| Compound | Space group | Case | Functional | Result |
|---|---|---|---|---|
| VLiSrS3 | P2_1/m, monoclinic | - | ML-r²SCAN+rVV10 | density of states at the Fermi level with spin-orbit coupling 0.19 per eV per atom |
| Li3B12H12F | R-3m, rhombohedral | - | ML-r2SCAN | effective mass of electrons along the crystallographic c axis 0.6 m0 |
| Pt3Ce4S12 | R3c, rhombohedral | - | ML-r2SCAN | mean sound speed 2.2 km/s |
| Mn2La | P6_3/mmc, hexagonal | (10-11) slab | ML-r2SCAN | isotropic surface stress f (tensile positive) 0.9 N/m |
| Pd13Sn6AgZn6Sc9 | Amm2, orthorhombic | - | ML-r2SCAN | minimum plasma frequency 2.1 eV |
| Na4Au2BiAs | C222 | - | ML-r²SCAN+SOC | valence-band spin-splitting energy 8.7 meV |
| SrWO3(SeO3) | P21/c | - | ML-r²SCAN+SOC | valence-band spin-splitting energy 0.0 meV |
| TiRa2SF6 | Pbcn, orthorhombic | - | ML-r²SCAN shifted to the HSE06 gap | maximum theoretical PV efficiency for a 0.5-micrometer-thick absorber (direct absorption only) 1 % |